InxGa1−xSb (x = 0.3125)–AlAs1−xSbx (x = 0.75) heterointerface grown on In0.25Al0.75Sb(001) by ML-HSE06 with spin–orbit coupling (remark: this method failed a lab check) => CBM of AlAs0.25Sb0.75 relative to In0.3125Ga0.6875Sb 0.5 eV
In0.125Al0.375Ga0.5As0.125P0.875–In0.375Al0.375Ga0.25P heterointerface grown on GaAs(001) by ML-HSE06 with spin–orbit coupling (remark: this method failed a lab check) => CBM of In0.375Al0.375Ga0.25P relative to In0.125Al0.375Ga0.5As0.125P0.875 0.1 eV
Zn0.5625Cd0.4375Se/InP on InP(001) by ML-HSE06 with spin–orbit coupling (remark: this method failed a lab check) => CBM of InP relative to Zn0.5625Cd0.4375Se 0.0 eV
Al0.3125Ga0.6875As/Hg0.3125Zn0.6875S0.6875Se0.3125 on GaAs0.875Sb0.125(110) by ML-HSE06 with spin–orbit coupling (remark: this method failed a lab check) => CBM of Hg0.3125Zn0.6875S0.6875Se0.3125 relative to Al0.3125Ga0.6875As -0.7 eV